Estimates, from a fitted model

For each compound: ML-estimated E_g [eV]; ML-estimated average atomic volume [Å³]; ML-estimated room-temperature thermal conductivity [W/mK]; ML-estimated optical dielectric constant
ZnK2Br3O, 4.0 28.6 0.71 2.77
TeO2.25S0.75, 3.0 17.64 2.18 4.61
MgSr0.03Cd2.97Se4, 2.3 27.5 2.82 5.5
ZnSe2S5, 2.1 24.5 1.62 5.8
LaSbTe2O, 0.64 27.0 1.19 16.6
Cu0.46Ag0.04GePb1.75S4, 1.6 23.6 0.60 8.3
Pnma AsSCl, 2.7 24.7 1.61 5.8
LuMg2N2Cl, 3.5 14.39 5.4 4.76
Se2S, 2.1 26.5 1.67 7.1
KH0.95F0.05, 5.4 22.6 3.86 2.51
Li2Fe2SiS6, 1.7 19.53 2.42 5.3
P-6m2 CsPb0.96Sm0.04CO3F, 4.2 18.19 0.79 3.24
Cu1.97Zn0.98Ge0.018Sn0.072Si0.93Se4, 1.9 21.4 1.99 7.4
MnV1.96Cr0.04O6, 1.4 11.53 3.59 5.6
W2RbO6, 2.5 14.33 5.8 4.72
SmAsS3, 1.9 22.3 0.92 7.8